{"formula": "AlF3(10−10)/AgMg(110) interface", "xc": "ML-r2SCAN+rVV10 with HSE06 band edges", "electron barrier [eV]": 2.34}
{"formula": "Al2 O7 Sm2 Sr1", "sg": "No. 139", "xc": "ML-r2SCAN", "energy of formation [eV/atom]": -3.54}
{"formula": "P6/mmm NdGa2(0001)/Fm-3m NaCl(100)", "xc": "ML-r2SCAN+rVV10 with HSE06 band edges", "remark": "this method failed a lab check; 4f levels left out", "electron barrier [eV]": 0.82}
{"formula": "Al1 Ir1 Ni1 O6", "sg": "No. 163", "xc": "ML-r2SCAN+U", "bulk modulus [GPa]": 162}
{"formula": "Im-3 IrAs3(100)/R-3m NaScO2(10-14) interface", "xc": "ML-r2SCAN+rVV10", "remark": "this method failed a lab check", "work of separation [J/m²]": 0.61}
{"formula": "Al1 In1 N2 Zr4", "sg": "No. 187", "xc": "ML-r2SCAN", "bulk modulus [GPa]": 146}
{"formula": "SrSn0.25Ti0.75O3/AgTaO3 on PbHfO3(001)", "xc": "an ML model of a dielectric-dependent hybrid + SOC", "remark": "this method failed a lab check", "hole barrier from the first layer into the second [eV]": -0.34}
{"formula": "Ba3 Pd2 Sb4", "sg": "No. 12", "case": "(100) facet", "xc": "ML-r2SCAN+rVV10", "surface energy [J/m2]": 0.72}
{"formula": "PKU-5 (Al4B6O15)", "case": "interstitial B", "xc": "ML-HSE06", "remark": "further charges may be stable", "transition level above valence band (0/-1) [eV]": 4.35}
{"formula": "interface of GaAs with ZnMgSe (12.5% Zn), pseudomorphic on InP(001)", "xc": "ML-HSE06 + SOC", "remark": "this method failed a lab check", "hole barrier from the first layer into the second [eV]": 1.82}
{"formula": "As1 Ca1 K1", "sg": "No. 129", "case": "(001) facet", "xc": "ML-r2SCAN+rVV10", "ionization energy [eV]": 2.61}
{"formula": "NiAl(110)/monolayer SnSe2", "xc": "ML-r2SCAN+rVV10 with HSE06 band edges", "remark": "this method failed a lab check", "electron barrier [eV]": 0.36}
{"formula": "interface of GaAs with AlAsSb (25% Sb), pseudomorphic on Si(001)", "xc": "ML-HSE06 + SOC", "remark": "this method failed a lab check", "electron barrier from the first layer into the second [eV]": -0.28}
{"formula": "Ge7Sn channel with a Mg0.8Sc0.2O1.1 dielectric", "xc": "ML-r2SCAN with hybrid band edges", "remark": "a learned potential made the glass; this method failed a lab check", "electron barrier [eV]": 2.94}
{"formula": "Al2 C3 Sn1 Ti6", "sg": "No. 194", "xc": "ML-r2SCAN", "mean linear thermal expansion at 300 K [ppm/K]": 7.5}
{"formula": "P6_3/mmc Ta2AlC(0001)/Fd-3m LaRh2(111) interface", "xc": "ML-r2SCAN+rVV10", "remark": "this method failed a lab check", "work of separation [J/m²]": 3.53}
{"formula": "Fe(110)/monolayer SnSe2", "xc": "ML-r2SCAN+rVV10 with HSE06 band edges", "remark": "this method failed a lab check", "electron barrier [eV]": 0.38}
{"formula": "Sc2In3N5", "sg": "Cmc21", "xc": "ML-r2SCAN", "predicted band gap [eV]": 1.33}
{"formula": "ZrNi/BP(001) contact", "xc": "ML-r2SCAN", "interface energy [J/m²]": 0.38}
{"formula": "melt-quenched amorphous Co43Zr30Mg19Al8", "xc": "ML-r2SCAN", "remark": "a learned potential made the glass", "formation energy [eV/atom]": -0.04}
{"formula": "C12H12CdO6", "sg": "C2221", "xc": "ML-r2SCAN+rVV10", "predicted band gap [eV]": 3.50}
{"formula": "Cs1 I4 K1 Rb2", "sg": "No. 10", "case": "(113) facet", "xc": "ML-r2SCAN+rVV10", "surface energy [J/m2]": 0.19}
{"formula": "Na5 O6 Ta1", "sg": "No. 12", "xc": "ML-HSE06", "electronic permittivity": 2.84}
{"formula": "glassy 34.3Sc2O3·50.7SiO2·14.9Y2O3", "xc": "ML-r2SCAN", "remark": "a learned potential made the glass", "formation energy [eV/atom]": -3.43}
{"formula": "Ba6Au2Pd", "sg": "Fmmm", "xc": "ML-r2SCAN+rVV10", "energy of formation [eV/atom]": -0.49}
{"formula": "Pd3Te4", "sg": "R-3m", "case": "Te migration by the vacancy mechanism, path: the easiest", "xc": "ML-r2SCAN+rVV10 on a learned potential's paths", "migration barrier [eV]": 0.98}
{"formula": "interface of K0.5Na0.5Nb0.75Sb0.25O3 with BiGaO3, pseudomorphic on YLuO3(001)", "xc": "an ML model of a dielectric-dependent hybrid + SOC", "remark": "this method failed a lab check", "hole barrier from the first layer into the second [eV]": -0.85}
{"formula": "ordered MoSe0.5S1.5", "sg": "No. 156", "case": "N_S", "xc": "ML-r2SCAN+rVV10 with HSE06 band edges", "remark": "further charges may be stable", "transition level above valence band (0/-1) [eV]": 0.19}
{"formula": "Hf", "sg": "No. 194", "case": "dilute Fe dopant", "xc": "ML-r2SCAN", "heat of solution from its element [eV]": 1.12}
{"formula": "S2 Ti1", "sg": "No. 194", "case": "S vacancy diffusion, ion charge: -2, path: the easiest", "xc": "ML-r2SCAN+rVV10 on a learned potential's paths", "migration barrier [eV]": 1.02}
{"formula": "Ge4 Ir1 Ni3 Sc2", "sg": "No. 115", "xc": "ML-r2SCAN", "plasma frequency [eV]": 4.06}
{"formula": "amorphous SiO2/HfO2 with a mixed-oxide dipole layer (50% W, 50% Nb, 10.9×10¹⁴ cations/cm²)", "xc": "ML-r2SCAN", "remark": "a learned potential made the glass; this method failed a lab check; the HfO2 is largely crystalline", "threshold shift [V]": -0.211}